Estimated by a model fitted to DFT

* C in Fd-3m, S in interstitial configuration, q = -2, diamond-cubic: estimated r2SCAN kinetic barrier to long-range diffusion 3.87 eV
* BeO in P63mc, interstitially diffusing Ge in charge state 0, wurtzite: ML-predicted HSE06 migration enthalpy 0.85 eV
* ZrO2 in P42/nmc, I on the O site paired with a O vacancy [+1], tetragonal: estimated HSE06 migration barrier 3.08 eV
* TiO2, interstitial I with charge -1, rutile: ML-estimated r2SCAN migration barrier 1.41 eV